Neural-network predictions for real and hypothetical materials (not calculations):

Task: estimate the ML-r2SCAN+rVV10 result for cubic Ir(111) on a tetragonal Ba2CaWO6(110) substrate (remark: this method failed a lab check).
Answer: ideal work of separation 1.43 J m-2

Q: What does ML-r2SCAN+rVV10 give for cubic MgPd(100) on a tetragonal RbN3(001) substrate (remark: this method failed a lab check)?
A: The ideal work of separation is 0.80 J m-2.

Task: estimate the ML-r2SCAN+rVV10 result for cubic TiRe(111) on a hexagonal Nb2GaC(0001) substrate (remark: this method failed a lab check).
Answer: ideal work of separation 5.19 J m-2

Task: estimate the ML-r2SCAN+rVV10 result for cubic Na2O(111) on a monoclinic Ta2O5(110) substrate (remark: this method failed a lab check).
Answer: ideal work of separation 1.60 J m-2

Q: What does ML-r2SCAN+rVV10 give for tetragonal InGaAs2(112) [zincblende (110)] on a cubic Rb3AuO(110) substrate (remark: this method failed a lab check)?
A: The ideal work of separation is 0.38 J m-2.

Q: What does ML-r2SCAN+rVV10 give for cubic LiCl(100) on a monoclinic PrNbO4(010) substrate (remark: this method failed a lab check)?
A: The ideal work of separation is 0.77 J m-2.

Task: estimate the ML-r2SCAN+rVV10 result for cubic YAg(110) on a hexagonal WC(11-20) substrate (remark: this method failed a lab check).
Answer: ideal work of separation 3.39 J m-2

Task: estimate the ML-r2SCAN+rVV10 result for cubic Al(100) on a tetragonal CoSn2(101) substrate (remark: this method failed a lab check).
Answer: ideal work of separation 1.69 J m-2